| Compound | Space group | Theory | Result |
|---|---|---|---|
| triclinic Ni(BF<sub>4</sub>)F | No. 2 | ML-r2SCAN+U | hole effective mass 16.2 m_0 |
| MgPd2Zn3 | C2/m | ML-r²SCAN | G-modulus 36.3 GPa |